{"formula": "VN(100)/ML SnS junction", "xc": "ML-r2SCAN+rVV10", "work of separation without relaxation [J/m2]": 0.66}